Predictions of a model fitted to DFT for materials that may not exist.

PbBe<sub>4</sub>TiO<sub>7</sub> (F-43m, no. 216) | ML-r2SCAN shifted to the HSE06 gap | refractive index at 589 nm: 2.12